These calculated values have been blurred a little, so none is exact

- Si, substitutional germanium dopant next to a substitutional nitrogen dopant: approximate HSE06 hybrid DFT (0/-1) level relative to the valence band maximum 0.44 eV
- GaN, fluorine hopping between interstitial positions, 1- charge state: approximate HSE06 hybrid DFT migration energy (E_m) parallel to [0 0 1] 1.67 eV
- 3C-SiC (space group F-43m), boron at the carbon position next to boron at the carbon position: approximate HSE06 hybrid DFT pairing energy (energy released on pairing) for B(C) (q = -1) + B(C) (q = 0) ⇌ (B(C)-B(C)) (q = -1) 0.8 eV
- argutite (GeO2), arsenic at the germanium position next to gallium at the germanium position: approximate HSE06 hybrid DFT pairing energy (energy released on pairing) for E_F at the VBM 0.33 eV
- monoclinic HfO2 (space group P21/c), Lu on Hf's site next to S on O's site: approximate HSE06 hybrid DFT (remark: a level of Lu_Hf–S_O may be missing) pairing energy (energy released on pairing) for Lu(Hf) (q = -1) + S(O) (q = +4) ⇌ (Lu(Hf)-S(O)) (q = +3) 1.05 eV
- GaAs, chlorine hopping between interstitial positions, 1- charge state: approximate HSE06 hybrid DFT barrier to long-range migration in three dimensions 1.23 eV
- α-Al2O3 (space group R-3c), gallium at the aluminum position next to yttrium at the aluminum position: approximate HSE06 hybrid DFT pairing energy (energy released on pairing) for E_F at midgap -0.04 eV
- cubic Sc2O3 (space group Ia-3), aluminum at the scandium position next to hydrogen at an interstitial site: approximate HSE06 hybrid DFT pairing energy (energy released on pairing) for Fermi level at the host's own trapped hole's level 0 eV
- InGaZnO4 (space group P2/m), Al on Zn's site next to F on O's site, an ordered alloy: approximate HSE06 hybrid DFT pairing energy (energy released on pairing) for E_F at the VBM -0.26 eV
- monoclinic ZrO2 (space group P21/c), aluminum at the zirconium position next to fluorine at the oxygen position: approximate HSE06 hybrid DFT (+1/0) level relative to the valence band maximum 0.54 eV
- Y3Al5O12 (space group Ia-3d), ruthenium hopping between interstitial positions, garnet, 1+ charge state, unpaired electrons: 1: approximate HSE06 hybrid DFT migration energy (E_m) parallel to [1 1 1] 0.5 eV
- 2H-MoS2 (space group P63/mmc), nitrogen at the sulfur position next to nitrogen at the sulfur position: approximate HSE06 hybrid DFT (remark: N_S–N_S(-2) has its parts in two layers) pairing energy (energy released on pairing) for E_F at the CBM -0.03 eV
- CaF2 (space group Fm-3m), vacancy on the fluorine sublattice next to hydrogen at an interstitial site: approximate HSE06 hybrid DFT (remark: the atom fills the vacancy) pairing energy (energy released on pairing) for V(F) (q = +1) + H(i) (q = -1) ⇌ (V(F)-H(i)) (q = 0) 1.85 eV
- MgO, nitrogen at the oxygen position next to titanium at the magnesium position: approximate HSE06 hybrid DFT pairing energy (energy released on pairing) for N(O) (q = -1) + Ti(Mg) (q = +1) ⇌ (N(O)-Ti(Mg)) (q = 0) 1.45 eV
- GaSb (space group F-43m), B migration by the interstitial mechanism, zinc-blende, charge +1: approximate r2SCAN meta-GGA barrier to long-range migration in three dimensions 0.49 eV
- rutile SnO2 (space group P42/mnm), indium at the tin position next to antimony at the tin position: approximate HSE06 hybrid DFT pairing energy (energy released on pairing) for In(Sn) (q = 0) + Sb(Sn) (q = +1) ⇌ (In(Sn)-Sb(Sn)) (q = +1) 0.81 eV
- HfZrO4 (space group Pc), lanthanum at the hafnium position next to strontium at the hafnium position, an ordered alloy: approximate HSE06 hybrid DFT pairing energy (energy released on pairing) for La(Hf) (q = -1) + Sr(Hf) (q = -2) ⇌ (La(Hf)-Sr(Hf)) (q = -3) -0.81 eV
- Rh, diffusion of the Re(Rh)-V(Rh) complex: approximate r2SCAN meta-GGA barrier to long-range migration in three dimensions 2.5 eV
- α-quartz SiO2 (space group P3221), carbon at the silicon position next to hydrogen at an interstitial site: approximate HSE06 hybrid DFT pairing energy (energy released on pairing) for C(Si) (q = 0) + H(i) (q = -1) ⇌ (C(Si)-H(i)) (q = -1) 1.44 eV
- BN (space group F-43m), diffusion of the Fe(B)-V(B) complex, zinc-blende, 3- charge state, unpaired electrons: 1: approximate r2SCAN meta-GGA barrier to long-range migration in three dimensions 4.55 eV
- bixbyite In2O3, titanium at the indium position next to a vacancy on the oxygen sublattice: approximate HSE06 hybrid DFT (+3/+1) level relative to the valence band maximum 1.88 eV
- AlN, oxygen at the nitrogen position next to zinc at the aluminum position: approximate HSE06 hybrid DFT (+1/0) level relative to the valence band maximum 0.71 eV
- AlAs, diffusion of the In(Al)-V(Al) complex, 3- charge state: approximate HSE06 hybrid DFT barrier to long-range migration in three dimensions 1.79 eV
- cubic Y2O3 (space group Ia-3), hafnium at the yttrium position next to hydrogen at an interstitial site: approximate HSE06 hybrid DFT pairing energy (energy released on pairing) for Hf(Y) (q = +1) + H(i) (q = +1) ⇌ (Hf(Y)-H(i)) (q = +2) -0.07 eV
- YOF (space group R-3m), tin hopping between interstitial positions, rhombohedral, neutral charge state: approximate r2SCAN meta-GGA (remark: The r2SCAN search in the smaller supercell gave a path whose top lies 0.5 eV above this path's highest saddle in that same cell; In r2SCAN another form that isn't compact lies up to 0.6 eV below the one that the barrier counts from; In r2SCAN the search met a form with two or more host atoms on other elements' sites, 2.4 eV under the path's top; The lowest form's or the saddle's largest moves, in the smaller cell and then in HSE06, add up to over 0.8 Å, so HSE06's value is less sure) migration energy for two-dimensional diffusion in the (0 0 1) plane 1.13 eV
- A-type La2O3, silicon at the lanthanum position next to a native oxygen interstitial: approximate HSE06 hybrid DFT (+2/+1) level relative to the valence band maximum 1.41 eV
- β-Si3N4, germanium at the silicon position next to antisite silicon on the nitrogen sublattice: approximate HSE06 hybrid DFT (remark: Ge_Si–Si_N can rearrange into a lower defect) pairing energy (energy released on pairing) for Ge(Si) (q = 0) + Si(N) (q = -1) ⇌ (Ge(Si)-Si(N)) (q = -1) 2.28 eV
- CuAu-I ordered InGaAs2 (space group P-4m2), Si on Ga's site next to Zn on Ga's site, an ordered alloy: approximate HSE06 hybrid DFT pairing energy (energy released on pairing) for Si(Ga) (q = +1) + Zn(Ga) (q = -1) ⇌ (Si(Ga)-Zn(Ga)) (q = 0) -0.05 eV
- zinc-blende ZnS, vacancy on the zinc sublattice next to a vacancy on the zinc sublattice: approximate HSE06 hybrid DFT (remark: v_Zn–v_Zn(-4) is lower with its parts further apart; v_Zn–v_Zn(-4) may not be converged; v_Zn–v_Zn can rearrange into a lower defect) (-3/-4) level relative to the valence band maximum 2.64 eV
- β-Ga2O3, nitrogen at the oxygen position next to zinc at the gallium position: approximate HSE06 hybrid DFT pairing energy (energy released on pairing) for N(O) (q = -1) + Zn(Ga) (q = -1) ⇌ (N(O)-Zn(Ga)) (q = -2) -0.8 eV
- ZrSiO4 (space group I41/amd), La on Zr's site next to P on Si's site: approximate HSE06 hybrid DFT pairing energy (energy released on pairing) for La(Zr) (q = 0) + P(Si) (q = +1) ⇌ (La(Zr)-P(Si)) (q = +1) 0.22 eV
- Ge, substitutional bismuth dopant next to oxygen at an interstitial site: approximate HSE06 hybrid DFT pairing energy (energy released on pairing) for Bi(Ge) (q = +1) + O(i) (q = 0) ⇌ (Bi(Ge)-O(i)) (q = +1) 0.36 eV